Surrogate-model predictions

ML-estimated HSE06 run on 3C-silicon carbide, complex formed by manganese substituting for silicon and tin substituting for carbon (Mn_Si–Sn_C) finished: complex binding energy (Mn_Si[1+] + Sn_C[0] -> (Mn_Si–Sn_C)[1+], > 0 is attractive) = 1.16 eV
estimated HSE06 run on ferroelectric orthorhombic hafnia, complex formed by nitrogen substituting for oxygen and a manganese interstitial (N_O–Mn_i) (remark: shallow levels aren't counted) finished: ε(3-/4-) − Ev = 5.85 eV